Machine-learning estimates, not calculations

Task: estimate the ML-predicted HSE result for the Co-Co pair (Co_i–Co_i) in diamond cubic silicon.
Answer: binding energy of the complex (positive if bound) for EF at midgap -0.26 eV

Task: estimate the estimated HSE result for the Ga-P pair (Ga_Sn–P_Sn) in alpha-tin monoxide.
Answer: binding energy of the complex (positive if bound) for Ga_Sn (q = -1) + P_Sn (q = +1) → (Ga_Sn-P_Sn) (q = 0) 0.38 eV

Task: estimate the ML-predicted HSE result for the Cl-N pair (Cl_i–N_i) in zincblende zinc sulfide (remark: shallow levels aren't counted).
Answer: donor level (+1/0) above Ev 0.76 eV

Q: What does ML-predicted HSE give for the Ca-Sn pair (Ca_Si–Sn_Ge) in zincblende Si0.5Ge0.5 [F-43m] (modeled as an ordered alloy)?
A: The binding energy of the complex (positive if bound) for Ca_Si (q = -1) + Sn_Ge (q = 0) → (Ca_Si-Sn_Ge) (q = -1) is 0.16 eV.

Task: estimate the ML-predicted HSE result for the Li-Mn pair (Li_i–Mn_i) in wurtzite zinc oxide.
Answer: binding energy of the complex (positive if bound) for EF at midgap -0.58 eV

Task: estimate the ML-HSE result for the P-Zr pair (P_Hf–Zr_Hf) in baddeleyite-type hafnium oxide (remark: shallow levels aren't counted).
Answer: transition level (−1/−3) below Ec 0.65 eV

Task: estimate the ML-estimated r²SCAN result for Fe hopping between interstitial positions in rutile titanium dioxide (neutral).
Answer: migration barrier 0.74 eV

Q: What does estimated HSE give for Na on Si's site next to interstitial Na in α-quartz SiO2 [P3221]?
A: The binding energy of the complex (positive if bound) for Na_Si (q = -1) + Na_i (q = +1) → (Na_Si-Na_i) (q = 0) is 2.33 eV.

Q: What does ML-predicted HSE give for Ga hopping between interstitial positions in α-quartz germanium dioxide (-1 charge state)?
A: The migration barrier is 1.23 eV.

Task: estimate the ML-HSE result for the Re-Be pair (Re_Ga–Be_i) in wurtzite gallium nitride [P63mc].
Answer: binding energy of the complex (positive if bound) for Re_Ga (q = -1) + Be_i (q = +2) → (Re_Ga-Be_i) (q = +1) 1.72 eV

Q: What does ML-estimated HSE give for the Te-Ni pair (Te_Ge–Ni_i) in diamond-cubic germanium [Fd-3m] (remark: shallow levels aren't counted)?
A: The double donor level (+2/+1) above Ev is 0.68 eV.

Task: estimate the estimated HSE result for the Bi-Sc pair (Bi_C–Sc_Si) in 4H-silicon carbide (remark: shallow levels aren't counted).
Answer: double donor level (+2/+1) above Ev 0.33 eV